Estimates, from a fitted model

# ML-estimated elastic constant C11 [GPa]; ML-estimated volume per atom [Å³]; ML-estimated highest phonon frequency [cm⁻¹]; ML-estimated Debye temperature [K]
ruthenium sesquioxide, 405, 10.34, 653, 533
Hf0.94Sn0.06, 176, 22.2, 156, 233
Sr4Sb2S, 86, 33.1, 255, 232
cubic Cd₂Ge (Fm-3m), 90, 22.8, 138, 230
NiFe₃CrNbTi, 271, 12.94, 341, 424
InClO, 119, 19.05, 600, 242
KCl₀.₂Br₀.₈, 36.2, 35.0, 144, 179
ZnBrI, 25.4, 33.7, 233, 132
F₃Ge, 45.1, 14.84, 647, 248
Fe0.11Ni0.89, 258, 11.02, 298, 456
Mg₂Dy₂SiO₇, 264, 11.57, 905, 539
Pt₄LaSb₁₂, 157, 25.0, 187, 218
HoGe₂Ru₂, 221, 17.36, 297, 292
F₂, 6.3, 15.15, 1108, 157
Al0.8Co6.32S0.132W0.748, 269, 11.60, 336, 440
Ti0.36V0.64, 161, 15.26, 299, 294
Ca₀.₀₈₁Mg₀.₀₆₉Al₁.₉Fe₁.₇₅₅Co₁.₁₇Si₃O₁₂, 301, 9.71, 997, 709
cubic Ag₀.₉Au₀.₁ (Fm-3m), 136, 16.98, 168, 220
Sc2SeO4, 182, 13.47, 789, 435
Mo₁₆V₂Y, 344, 15.97, 327, 391
MnGeF₆, 45.2, 13.23, 653, 332
SnY, 126, 27.0, 173, 281
VNO, 218, 11.26, 936, 542
cubic Mn₂.₄₃Fe₀.₄₇Ca₀.₁₂Al₁.₅₈₄Gd₀.₃₉₆Si₃O₁₂ (Ia-3d), 300, 10.14, 1016, 689
SiZn₂, 135, 17.36, 263, 413
Zn₀.₇₄Fe₀.₁₈Mg₀.₀₈Al₁.₉₄In₀.₀₆O₄, 286, 9.68, 806, 725
La₂C₂.₈₃₁N₀.₁, 142, 17.39, 1263, 337
Hf0.15Zr0.85N, 515, 11.94, 535, 533
YRbF₄, 91, 16.74, 431, 306
K₄TeCl₈, 23.4, 29.9, 289, 176
trigonal SnS₁.₅₂Se₀.₄₈ (P-3m1), 121, 23.5, 330, 213
Cu₀.₉₈Te₀.₀₂, 166, 12.13, 253, 332